According to ML-r²SCAN, Ti4CrFe3Re6SiNi6 (Pmc21) has a magnetisation μ0M of 0.007 T.

At the ML-r2SCAN+rVV10 level, CeNpNi2F14 (I-4) shows a magnetisation μ0M of 0.071 T.